crystal; symmetry; functional; vibrational frequency with the highest IR intensity [cm^-1]
Ca3Si6O9N4; P3; ML-DFT-r2SCAN; 941
orthorhombic Mg8Cd8O15S; #35; ML-DFT-r2SCAN; 397
orthorhombic Rb2NaInP2; #72; ML-r²SCAN+rVV10 and r²SCAN; 216
monoclinic K8Cu4Sb3P; #9; ML-DFT-r2SCAN; 267